Machine-learning estimates, not calculations

Q: What does ML-HSE06 give for a nearest-neighbor pair of substitutional lutetium on the zinc sublattice and arsenic on the zinc site in wurtzite ZnO?
A: The binding energy when E_F lies at the valence band's top is -1.34 eV.

Q: What does surrogate r2SCAN give for interstitially diffusing La in charge state +3 in fluorite CaF2?
A: The diffusion barrier is 3.03 eV.

Q: What does ML-predicted HSE06 give for N on O's site next to Ta on Y's site in bixbyite Y2O3?
A: The complex binding energy, N_O(-1) + Ta_Y(+2) → N_O–Ta_Y(+1) is 1.43 eV.

Task: estimate the ML-predicted HSE06 result for diffusing Mn interstitials [+1] in AlN (wurtzite).
Answer: long-range migration barrier 2.51 eV